Estimated by a model fitted to DFT

ML-r2SCAN+rVV10 run on rhombohedral Ni3C(01-12) on trigonal BaMg2Sb2(10-11) (remark: this method failed a lab check: work of separation) finished: work of separation = 2.3 J m-2
ML-r2SCAN+rVV10 run on TaN(10-11) [P-62m] on cubic TbHg(110) finished: work of separation = 2.8 J m-2
ML-r2SCAN+rVV10 run on tetragonal CdZnTe2(112) [zincblende (110)] on t-ZrO2(100) finished: work of separation = 0.5 J m-2
ML-r2SCAN+rVV10 run on hexagonal Ru(0001) on rhombohedral NaBiO3(0001) (remark: this method failed a lab check: work of separation) finished: work of separation = 3.7 J m-2
ML-r2SCAN+rVV10 run on Fm-3m HoS(100) on Fm-3m K2S(110) (remark: this method failed a lab check: work of separation) finished: work of separation = 0.6 J m-2
ML-r2SCAN+rVV10 run on P63/mmc Ti2GaC(0001) on I4/mmm OsAl2(001) (remark: this method failed a lab check: work of separation) finished: work of separation = 3.9 J m-2
ML-r2SCAN+rVV10 run on orthorhombic PdSi(111) on B1 LuN(100) (remark: this method failed a lab check: work of separation) finished: work of separation = 1.5 J m-2
ML-r2SCAN+rVV10 run on cubic RuAl(110) on tetragonal Ta2Si(112) finished: work of separation = 4.3 J m-2
ML-r2SCAN+rVV10 run on hexagonal ZrNi3(10-10) on antifluorite Na2Te(110) (remark: this method failed a lab check: work of separation) finished: work of separation = 1.2 J m-2
ML-r2SCAN+rVV10 run on Fm-3m Ca(100) on Pm-3m CsCl(110) (remark: this method failed a lab check: work of separation) finished: work of separation = 0.4 J m-2
ML-r2SCAN+rVV10 run on FeB-type TiB(001) on body-centered cubic W(110) finished: work of separation = 4.9 J m-2
ML-r2SCAN+rVV10 run on tetragonal AgTcO4(112) on rhombohedral RbDyO2(10-14) finished: work of separation = 0.9 J m-2